Surrogate-model predictions

ML-r2SCAN+rVV10 run on film of face-centered cubic Pt(111) on orthorhombic YAlO3(110) (remark: this method failed a lab check: work of separation) finished: work of interfacial separation = 1.28 J m-2
ML-r2SCAN+rVV10 run on film of cubic BaNbO3(100) on orthorhombic AuSn4(110) finished: work of interfacial separation = 1.05 J m-2
ML-r2SCAN+rVV10 run on film of hexagonal Nb3Te4(10-10) on cubic ZrC(100) finished: work of interfacial separation = 1.51 J m-2
ML-r2SCAN+rVV10 run on Fm-3m BaF2(111) on P4/mbm RbAlF4(001) finished: work of interfacial separation = 0.11 J m-2
ML-r2SCAN+rVV10 run on Pm-3m YPd3(111) on Im-3m Na(110) finished: work of interfacial separation = 1.4 J m-2
ML-r2SCAN+rVV10 run on film of hexagonal LaCu2(10-11) on orthorhombic Ca3VN3(001) (remark: this method failed a lab check: work of separation) finished: work of interfacial separation = 1.59 J m-2
ML-r2SCAN+rVV10 run on film of rhombohedral MoB2(10-11) on InSe(0001) (P6_3/mmc) (remark: this method failed a lab check: work of separation) finished: work of interfacial separation = 1.22 J m-2
ML-r2SCAN+rVV10 run on I4/mcm Fe2B(001) on F-43m AlAs(100) (remark: this method failed a lab check: work of separation) finished: work of interfacial separation = 2.58 J m-2
ML-r2SCAN+rVV10 run on Pb(001) on Sr-ended SrHfO3(101) (orthorhombic perovskite structure) (remark: this method failed a lab check: a work of adhesion's change between two substrates) finished: work of separation (WoS) = 0.66 J m-2
ML-r2SCAN+rVV10 run on Pnma PtSi(011) on Fm-3m ZrC(100) finished: work of interfacial separation = 2.62 J m-2
ML-r2SCAN+rVV10 run on film of face-centered cubic Al(100) on cubic Ta3Al2C(110) finished: work of interfacial separation = 3.3 J m-2
ML-r2SCAN+rVV10 run on film of tetragonal BiOCl(001) on double perovskite Ca3WO6(10-1) finished: work of interfacial separation = 0.68 J m-2
ML-r2SCAN+rVV10 run on film of AlB2-type ThNi2(10-11) on cubic LaRu2(110) finished: work of interfacial separation = 3.42 J m-2
ML-r2SCAN+rVV10 run on film of monoclinic LaNbO4(22-1) on trigonal SnSe2(0001) finished: work of interfacial separation = 0.45 J m-2
ML-r2SCAN+rVV10 run on film of hexagonal MoP(10-10) on tetragonal Mo2N(001) finished: work of interfacial separation = 3.1 J m-2
ML-r2SCAN+rVV10 run on film of cubic SrO(100) on orthorhombic SrSnO3(010) finished: work of interfacial separation = 1.15 J m-2